Surrogate-model predictions

Within ML-HSE, a vanadium interstitial adjacent to zinc at the lanthanum position in rhombohedral lanthanum aluminate is found to have a pairing energy (isolated defects minus complex) for E_F at the VBM of 1.11 eV.

Aluminum substituting for gallium next to substitutional nitrogen on the oxygen sublattice in β-Ga2O3 was studied in estimated HSE06, where its charge-conserving binding energy for Al_Ga(0) + N_O(0) → Al_Ga–N_O(0) equals -0.21 eV.

Within ML-HSE06, the Al_Si-Al_Si pair in beta-Si3N4 [P63/m] is found to have a binding energy in the neutral charge state of 0.31 eV.

An extra, interstitial hydrogen atom paired with a lithium interstitial in monoclinic HfO2 was studied in surrogate HSE06, where its binding energy (positive if they attract) (H_i(-1) + Li_i(+1) → H_i–Li_i(0)) equals 0.6 eV.

Se on Si's site next to interstitial H in diamond cubic Si was studied in surrogate HSE06, where its binding energy for all-neutral constituents equals 1.68 eV.

Within surrogate HSE06, the Cd_Al-Re_Al pair in zinc-blende AlAs is found to have a pair binding energy for a Fermi level at mid-gap of 0.4 eV.

Within surrogate HSE06, a Ti_Mo substitution beside Be at a Mo site in bulk 2H-MoS2 is found to have a fixed-charge binding energy for Be_Mo(-1) + Ti_Mo(-1) → Be_Mo–Ti_Mo(-2) of 0.33 eV.

Within ML-estimated HSE06, Si on the O site next to a Be atom at an interstitial site in bixbyite In2O3 is found to have a binding energy (positive if they attract) (Fermi level at mid-gap) of -1.93 eV.